Machine-learning estimates, not calculations

{"compound": "bixbyite In2O3", "system": "N_{i}–I_{O}", "method": "surrogate HSE06", "binding energy (positive if they attract) (I_O(+1) + N_i(+1) → I_O–N_i(+2)) [eV]": -0.53}
{"compound": "β-Si3N4", "space_group": "P63/m", "system": "As on N's site next to Y on Si's site", "method": "estimated HSE06", "binding energy (positive if they attract) (Fermi level at the conduction band's bottom) [eV]": -0.39}
{"compound": "CuAu-type As2GaIn", "system": "H_{i}–Cl_{As}, an ordered alloy", "method": "ML-predicted HSE06", "binding energy (positive if they attract) (Cl_As(+2) + H_i(+1) → Cl_As–H_i(+3)) [eV]": -0.43}
{"compound": "β-Ga2O3", "system": "Fe_{Ga}–Fe_{Ga}", "method": "ML-HSE06", "binding energy (positive if they attract) (Fe_Ga(-1) + Fe_Ga(0) → Fe_Ga–Fe_Ga(-1)) [eV]": 0.06}